PtTe on 4H-SiC(000-1) was studied in ML-r2SCAN, where its interface energy equals 0.73 J/m².

Within ML-r2SCAN, the (2 0 -1) facet of La-Ag compound La5Ag2 [C2/c, No. 15] is found to have a work function of 2.98 eV.

Within ML-r2SCAN+rVV10 with HSE06 band edges, a Ta (110)/LiYF4 (112) (scheelite type) stack is found to have an electron barrier of 3.61 eV.

P63mc GaN(11-20) on P4/nmm SrTiN2(001) was studied in ML-r2SCAN+rVV10 (remark: this method failed a lab check), where its work of separation equals 2.07 J/m².

La0.5Y0.5ScO3/LaAl0.25Sc0.75O3 on BaTiO3(001) was studied in an ML model of a dielectric-dependent hybrid+SOC (remark: this method failed a lab check), where its electron barrier from the first layer into the second equals -0.02 eV.

Within ML-r2SCAN, BiTiVO6 [P21212] is found to have a mean lattice thermal conductivity with one isotope of each element at 300 K by the Boltzmann equation in r2SCAN of 1.62 W/(m K).

the barium thallium silicide Ba2TlSi [P2_1/m, No. 11] was studied in ML-r2SCAN, where its predicted band gap equals 0.00 eV.

The (20-21) facet of GeSe2O5 [P-3m1, No. 164] was studied in ML-r2SCAN+U, where its ionization energy equals 6.65 eV.

Within ML-RPBE, the (31-1) surface of Ag4TeS [C2/c] is found to have an adsorption energy of H by RPBE of 0.71 eV.

the Mn-Ir-Zn compound MnIr6Zn [P4/mmm, No. 123] was studied in ML-r2SCAN, where its formation energy equals -0.11 eV/atom.

Rh (110) on a Ga7Te10 (01-12) substrate was studied in ML-r2SCAN+rVV10 with HSE06 band edges (remark: this method failed a lab check), where its electron barrier equals 0.95 eV.

Within ML-r2SCAN, ZnY2GeN4 [Pmn2_1, No. 31] (remark: without LO-TO splitting) is found to have a highest zone-center phonon frequency of 717 cm-1.

Within ML-r2SCAN+U+rVV10, Mn2GeI6 [P-31m, No. 162] is found to have a mean electron effective mass of 1.15 m_e.

Within ML-r2SCAN+rVV10, RuGe (110) deposited on BaMg2Bi2 (0001) (remark: this method failed a lab check) is found to have a work of separation of 1.62 J/m².

Within ML-r2SCAN+rVV10, C14H13TiSeS [P21] is found to have a mean electron effective mass of 12.2 m_e.

The (100) surface of Hf3Sc2Al12GaPd6 [P4/mmm] was studied in ML-r2SCAN, where its work function equals 4.33 eV.